Machine-learning estimates for materials that may not exist

When R-3m B6O(0001) on Fm-3m MgO(100) is calculated with ML-r2SCAN+rVV10 (remark: this method failed a lab check), the work of separation is 0.81 J/m². We ran ML-r2SCAN+rVV10 on a Cmcm tantalum monoboride (010)/R3̄m RbYS₂(101̄4) stack (remark: this method failed a lab check) and found that its work of separation is 1.53 J/m². We ran ML-r2SCAN+rVV10 on a P3̄m1 hafnium disulfide (0001)/C2/m titanium monoxide (201̄) stack (remark: this method failed a lab check) and found that its work of separation is 1.54 J/m². When an I4/mcm dimolybdenum boride (101)/Cmc2₁ disilicon dinitride oxide (100) stack is calculated with ML-r2SCAN+rVV10 (remark: this method failed a lab check), the work of separation is 3.14 J/m². When C2/m NbSb2(10-1) on P-4m2 InGaSb2(100) [zincblende (110)] is calculated with ML-r2SCAN+rVV10 (remark: this method failed a lab check), the work of separation is 0.67 J/m². We ran ML-r2SCAN+rVV10 on P42/mnm TiO2(110) on Pbam Bi2Al4O9(001) (remark: this method failed a lab check) and found that its work of separation is 0.48 J/m². When I4/mcm Ba3SiO5(112) on R-3c Ga2O3(01-12) is calculated with ML-r2SCAN+rVV10 (remark: this method failed a lab check), the work of separation is 1.10 J/m². When a F4̄3m indium arsenide (100)/P4mm barium titanate (100) stack is calculated with ML-r2SCAN+rVV10 (remark: this method failed a lab check), the work of separation is 0.87 J/m². When an I4/mcm ditantalum boride (001)/P6₃22 SrTa₄O₁₁(112̄0) stack is calculated with ML-r2SCAN+rVV10 (remark: this method failed a lab check), the work of separation is 2.34 J/m². We ran ML-r2SCAN+rVV10 on a R3m molybdenum disulfide (0001)/Pnma antimony trisulfide (100) stack (remark: this method failed a lab check) and found that its work of separation is 0.24 J/m². When a P2₁/m zirconium triselenide (001)/R3̄m KErTe₂(101̄4) stack is calculated with ML-r2SCAN+rVV10 (remark: this method failed a lab check), the work of separation is 0.32 J/m². When a P6₃/mmc Ta₂GaC(0001)/P6₃/mmc lithium phosphide (0001) stack is calculated with ML-r2SCAN+rVV10 (remark: this method failed a lab check), the work of separation is 1.62 J/m².